crystal  symmetry  system  functional  remark  result
Ti-Pd-Ni compound TiPd3Ni12  No. 123  -  ML-r²SCAN  -  plasma energy 4.2 eV
SrFe3(PO4)(SO4)(OH)6  R3m  -  ML-r2SCAN+U and HSE06  -  static εr 11
silver aluminum selenide (101)/potassium tantalate (110) heterostructure, lattice match 3  -  -  ML-r2SCAN+rVV10 with HSE06 band edges  -  hole barrier from AgAlSe2 into KTaO3 2.6 eV
WNi4 on AlGaN2(000-1)  -  -  ML-r²SCAN  -  interfacial energy γ 2.4 J/m2
magnesium cadmium iodide (MgCdI4)  No. 166  -  ML-r2SCAN+U+rVV10  -  electron effective mass 0.5 m0
rhodium silicide (100)/zinc oxide (10-10) Schottky contact  -  -  ML-r2SCAN+rVV10 with HSE06 band edges  this method failed a lab check  n-type SBH 0.1 eV
Sr(OH)Cl·4H2O  No. 2  neutral O vacancy, O-rich chemical potentials  ML-r²SCAN  -  defect formation enthalpy ΔHf 3.3 eV
amorphous Zn0.74B0.26O1.13  -  -  ML-r2SCAN+rVV10  a learned potential made the glass  Young's modulus (Y) 80 GPa
amorphous Mo0.81Sr0.1N0.09 (mass density 1.874 g cm⁻³)  -  -  ML-r2SCAN+rVV10  a learned potential made the glass  formation energy E_f 0.3 eV per atom
tin indium oxide (SnIn2O5)  No. 63  (130) surface plane  ML-r2SCAN+rVV10  -  surface energy γ 1.2 J/m2
GaGeF3  Cm  -  ML-r2SCAN+rVV10  -  electron effective mass 0.9 m0
Ta10Nb5AlFe2W12  No. 139  paired W-on-Nb and Nb-on-W antisites, charge: 0  ML-r²SCAN  -  E_f (close antisite pair) -0.3 eV
iron trigallide (111)/Bi2GeTe4(0001) heterostructure  -  -  ML-r2SCAN+rVV10 with HSE06 band edges  -  hole barrier from FeGa3 into Bi2GeTe4 0.2 eV
ZnAlBO4  No. 62  -  ML-r²SCAN  without LO-TO splitting  highest Γ-point phonon frequency 1106 cm^-1
crystalline W3MoC4 on amorphous HfO2  -  -  ML-r²SCAN  a learned potential made the glass; this method failed a lab check  effective work function of the metal on the dielectric 4.2 eV
β-AlGa0.75In0.25O3–β-Ga1.5In0.5O3 heterointerface, (010) orientation, at the in-plane lattice constant of β-In0.25Ga1.75O3  -  -  an ML model of a dielectric-dependent hybrid + spin-orbit coupling  this method failed a lab check  electron barrier from β-AlIn0.25Ga0.75O3 into β-In0.5Ga1.5O3 -1.0 eV
amorphous Hf60B31Bi9 oxide  -  -  ML-r²SCAN  a learned potential made the glass  total dielectric constant (electronic + ionic) 15
a-HfO2–CoSn interface  -  -  ML-r²SCAN  a learned potential made the glass  unrelaxed Wad 0.4 J/m2
Li2Nb9Co3Mo2N7  No. 6  -  ML-r²SCAN  -  heat of formation -0.8 eV per atom
In3AlP4  C2/m  O on P's site  ML-HSE  further charges may be stable  (0/+) thermodynamic transition level above the valence band edge 1.2 eV
P6/mmm YGa2(11-20) on P2/c ScTaO4(010)  -  -  ML-r2SCAN+rVV10 with HSE06 band edges  this method failed a lab check  n-type SBH 1.2 eV
amorphous As0.57Sn0.26Ge0.17  -  -  ML-r²SCAN  a learned potential made the glass  total dielectric constant (electronic + ionic) 25
Sr2Na2NiO2Se2  I4/mmm  -  ML-r²SCAN  -  hole effective mass 2.0 m0
ZnSiAs2 (zinc silicon arsenide)  No. 122  (101) surface plane, from the bulk band edges  ML-HSE  -  ionization potential (IP) 5.0 eV
Ti5V2Si12Mo7  No. 216  (310) surface plane  ML-r²SCAN  -  WF 4.2 eV
BiAtO2  R-3m  neutral O vacancy, O-rich  ML-r²SCAN  -  defect formation enthalpy ΔHf 1.5 eV
monolayer platinum ditelluride in contact with rhenium(0001)  -  -  ML-r2SCAN+rVV10  -  work per unit area to rigidly separate the interface 1.7 J/m2
Co(0001) on HfO2(110) (polar orthorhombic hafnia structure)  -  -  ML-r2SCAN+rVV10  this method failed a lab check  work of separation 1.8 J/m2
Ni4Ge3Te5  No. 29  (100) surface plane  an ML model of the study of adsorption in HSE06+D4 (starting from r2SCAN's structures)  -  ΔE_S* (HSE06+D4) -0.2 eV
RbPd2Au3  P6/mmm  (30-31) surface  ML-r²SCAN  -  WF 3.9 eV
francium scandium fluoride (FrScF4)  No. 40  -  ML-HSE  -  predicted Eg 8.3 eV
AgZn contact to α-Ga2O3(0001)  -  -  ML-r2SCAN with HSE06 band edges  this method failed a lab check  n-type SBH 1.1 eV